Estimated by a model fitted to DFT

| formula | case | functional | remark | charge-state transition level (−1/0) referenced to the VBM [eV] |
|---|---|---|---|---|
| monoclinic hafnium oxide | complex formed by Na substituting for Hf and N substituting for O (Na_Hf–N_O) | ML-hybrid DFT (HSE06) | shallow levels aren't counted | 2.28 |